amorphous silicon phosphorus calcium oxide (P/(Si+P+Ca) = 0.12, Ca/(Si+P+Ca) = 0.11); ML-r2SCAN+rVV10 (remark: a learned potential made the glass); dens. 2.36 g/cm³